- Sn3O7 in C2/c, (100) surface, from the bulk band edges: ML-r2SCAN+U ionisation energy 8.03 eV
- monoclinic LaNb₃N₆ in P2₁/m, (101̄) face, from the bulk band edges: ML-DFT (r2SCAN) ionisation energy 4.72 eV